rhombohedral Rb4Pr3BiS8 (rubidium praseodymium bismuth sulfide) (R-3m)
functional: ML-r2SCAN+rVV10
E_CB2 − E_CB1: 0.20 eV

rhombohedral C20H13Cl (R-3)
functional: ML-r2SCAN+rVV10
density: 1.42 g/cc

monoclinic Rb4ThU2Te4PbS4 (P21/c)
functional: ML-r2SCAN+rVV10
largest sphere-integrated spin magnetic moment: 2.22 μB

PbF2 (Pa-3), (111) surface, from the bulk band edges
functional: ML-HSE06
electron affinity χ: 2.01 eV

triclinic NaHI4Cl4 (P1)
functional: ML-r2SCAN+rVV10 shifted to the HSE06 gap
ideal solar cell efficiency η (thickness L = 0.5 μm, direct absorption): 12.1 %

tetragonal Mg-Ga-Ir compound Mg5GaIr2 (P-4m2)
functional: ML-r2SCAN
average elastic wave velocity vm: 2.58 km/s

tetragonal Hf-Fe-In compound Hf4Fe3In16 (P4/mmm)
functional: ML-r2SCAN
largest sphere-integrated spin magnetic moment: 2.35 μB

monoclinic AgB3CrO8 (Cm)
functional: ML-r2SCAN+U and HSE06
largest squared electromechanical coupling factor for thickness-shear vibration: 4.4 %

trigonal RbPbInCl6 (rubidium lead indium chloride) (P-31c)
functional: ML-r2SCAN+rVV10 shifted to the HSE06 gap
ordinary index no at 589 nm (E ⊥ c): 1.80

tetragonal PbCu2O4 (lead copper oxide) (I41/amd), calculated at 300 K
functional: ML-r2SCAN+U
median vg (heat carriers): 2.35 km/s

cubic Mg-Zr-Ru-Sn compound MgZrRuSn (F-43m)
functional: ML-r2SCAN
first-moment Debye temperature: 344 K

tetragonal CrCo5Sb4 (chromium cobalt antimonide) (P4/mmm)
functional: ML-r2SCAN
N(EF): 0.444 per eV per atom

YVO4 (P-1)
functional: ML-r2SCAN
elastic anisotropy index Aᵁ: 0.77

monoclinic Ag7CoF12 (silver cobalt fluoride) (Pm)
functional: ML-r2SCAN+U
vl: 3.42 km/s

L12 HfIr3(111) on a hexagonal WS2(0001) substrate
functional: ML-r2SCAN+rVV10 with HSE06 band edges
remark: this method failed a lab check
hole Schottky barrier: 0.90 eV

Mg6AuZn (I4/mmm)
functional: ML-r2SCAN
hyperbolic spectral bandwidth Δ(ħω): 0.000 eV